Surrogate-model predictions

crystal, method, remark, ideal work of separation [J m⁻²]
F-43m BN(110) on Fm-3m Na2Te(110), ML-estimated r2SCAN+rVV10, -, 0.6
Pnnm Ti2Se(100) on P63/mmc Zr2InN(10-10), ML-estimated r2SCAN+rVV10, -, 2.5
R-3m Bi2Te2S(0001) on I41/amd CaCrO4(100), ML-estimated r2SCAN+rVV10, -, 0.3
Pm-3m HoMg(110) on I4/mmm In(001), ML-estimated r2SCAN+rVV10, -, 2
K(110) on top of VB(111), ML-estimated r2SCAN+rVV10, "this method has passed no lab check, and failed one on pairs that react", 1.1
cubic NbC(100) grown on orthorhombic Ca₂Sn(100), ML-estimated r2SCAN+rVV10, this method failed a lab check: work of separation, 0.9
P3121 GaPO4(0001) on P63/mmc MnTe(10-12), ML-estimated r2SCAN+rVV10, -, 1.3
cubic ScSe(100) grown on cubic NaBr(100), ML-estimated r2SCAN+rVV10, this method failed a lab check: work of separation, 0.2
P4/nmm LaOBr(001) on Fm-3m AgBr(100), ML-estimated r2SCAN+rVV10, -, 0.5
hexagonal MnTe(0001) grown on cubic InP(110), ML-estimated r2SCAN+rVV10, -, 0.4
Cmce Ga(001) on I4/mmm Gd2BiO2(103), ML-estimated r2SCAN+rVV10, -, 1.1
hexagonal BeO(0001)A grown on trigonal MgO₂H₂(0001), ML-estimated r2SCAN+rVV10, -, 0.7